# Values estimated by a neural network for real and hypothetical materials (not calculations)

ML-r2SCAN+rVV10 with HSE06 band edges run on In(101) in contact with ZnTiO3(10−14) (ilmenite structure) finished: n-type Schottky barrier height = 0.98 eV